ML-r2SCAN gives Ba₂ZnO₃ (C2/c) (T = 300 K) a phonon thermal conductivity of the isotopically pure crystal of 1.85 W m⁻¹ K⁻¹.

ML-r2SCAN+rVV10 predicts that amorphous Ba74La20P6 oxide (remark: a learned potential made the glass) has a formation energy per atom (E_form) of -3.05 eV per atom.

ML-r2SCAN with HSE06 band edges gives Al on Be's site in BeS (P63mc) (in the growth that favours it most) (remark: further charges may be stable) an energy of defect formation with the Fermi level at the gap centre of 0.21 eV.

ML-r2SCAN predicts that amorphous Al₀.₇Zr₀.₁₈Si₀.₁₂O₁.₆₅ (remark: a learned potential made the glass) has an ε(0) of 10.2.

ML-HSE06 + spin-orbit coupling predicts that In0.8125Ga0.1875As0.4375P0.5625/In0.6875Ga0.3125P on InP(110) (remark: this method failed a lab check) has a VBM of In₀.₈₁₂₅Ga₀.₁₈₇₅As₀.₄₃₇₅P₀.₅₆₂₅ relative to In₀.₆₈₇₅Ga₀.₃₁₂₅P of 0.14 eV.

ML-r2SCAN gives CuInGaO4 (I41/a) (remark: without LO-TO splitting) a highest-frequency Γ mode without LO–TO splitting of 679 cm⁻¹.

ML-r2SCAN predicts that LuCoGeO₅ (Pbam) has an enthalpy of formation of -2.33 eV per atom.

ML-r2SCAN predicts that YMg2Ti14Al2Ag14 (Cmc21) has an estimated bandgap energy of 0.00 eV.

ML-r2SCAN+rVV10 with HSE06 band edges gives a film of PbS (110) [Fm3̄m] on La₂O₃ (110) [Ia3̄] a VBM of PbS relative to La₂O₃ of 2.21 eV.

ML-r2SCAN+rVV10 with HSE06 band edges predicts that a film of YOF (0001) [R3̄m] on InN (101̄0) [P6₃mc] has a VBM of YOF relative to InN of -2.06 eV.

ML-HSE06 predicts that CaBa₃(CO₃)₄ (Aea2) has an electronic contribution to the dielectric constant of 2.66.

ML-r2SCAN+rVV10 predicts that LaAlO3 (P21/m) (at 300 K) has a phonon thermal conductivity of the isotopically pure crystal of 5.2 W m⁻¹ K⁻¹.

ML-r2SCAN+rVV10 with HSE06 band edges gives a film of Sr₃Ti₂O₇ (001) [I4/mmm] on BaTiSi₃O₉ (0001) [P6̄c2] a VBM of Sr₃Ti₂O₇ relative to BaTiSi₃O₉ of 0.93 eV.

ML-r2SCAN predicts that RaNb₂O₆ (P2/m) (remark: without LO-TO splitting) has a highest-frequency Γ mode without LO–TO splitting of 874 cm⁻¹.

an ML model of a dielectric-dependent hybrid + spin-orbit coupling predicts that PbZrO3/K0.5Ag0.5TaO3 on Sr0.5Pb0.5Zr0.75Sn0.25O3(001) (remark: this method failed a lab check) has a VBM of PbZrO₃ relative to K₀.₅Ag₀.₅TaO₃ of 0.55 eV.

ML-r2SCAN0 gives Y₄SiGe₁₉I₆ (Pccn) a static dielectric constant ε_0 of 14.3.

ML-r2SCAN predicts that Ir3Sb on amorphous Al2O3 (remark: a learned potential made the glass; this method failed a lab check) has an effective work function of the metal on the dielectric of 4.84 eV.

ML-r2SCAN gives Sr₂Al₇Sn (P4̄m2) an enthalpy of formation of -0.25 eV per atom.

ML-r2SCAN with HSE06's shift predicts that amorphous aluminum-tellurium (10 at.% Al and 90 at.% Te) (remark: a learned potential made the glass; this method failed a lab check) has an estimated optical gap E_opt from Tauc extrapolation of 0.58 eV.

ML-r2SCAN predicts that a neutral Ge vacancy in Ag2CdGeSe4 (I-42m) (Ge-rich) has a formation enthalpy of 3.17 eV.

ML-r2SCAN predicts that amorphous Si57Ti16Se15Sr12 oxide (remark: a learned potential made the glass) has an ε(0) of 7.20.

ML-r2SCAN+rVV10 gives CaIn₄Cl₈ (C2/c) a hole effective mass m_p* of 1.68 m_0.

ML-r2SCAN gives Hf in Au at 500 K a grain boundary segregation free energy of -0.18 eV.

ML-r2SCAN with HSE06 band edges predicts that Zr2Ni on AlGaSb2(001) (remark: this method failed a lab check) has an n-type Schottky barrier of 0.44 eV.